Machine-learning estimates, not calculations

compound & functional & remark & interfacial work of separation [J/m²] \\
\hline
Fm-3m Al(111) on P63/mmc Sr(10-10) & surrogate r²SCAN+rVV10 & - & 1.44 \\
rock-salt HgPo(100) on top of hexagonal ZrNi$_{3}$(0001) & surrogate r²SCAN+rVV10 & - & 2.43 \\
Ag(111) on top of Mo$_{2}$N(100) & surrogate r²SCAN+rVV10 & this method has passed no lab check, and failed one on pairs that react & 2.25 \\
Zn(0001) on LiCl(110) (rock salt structure) & surrogate r²SCAN+rVV10 & this method failed a lab check: a work of adhesion's change between two substrates & 0.33 \\
F-43m BP(110) on P21/c Sr2B2O5(001) & surrogate r²SCAN+rVV10 & - & 0.45 \\
zircon-type CaCrO$_{4}$(110) on top of rhombohedral Fe$_{2}$O$_{3}$(10-11) & surrogate r²SCAN+rVV10 & - & 0.85 \\
1T'-MoTe$_{2}$(001) on top of rock-salt NaI(110) & surrogate r²SCAN+rVV10 & this method failed a lab check: work of separation & 0.22 \\
P63/mmc Mg(0001) on P213 ZrOS(100) & surrogate r²SCAN+rVV10 & this method failed a lab check: work of separation & 1.3 \\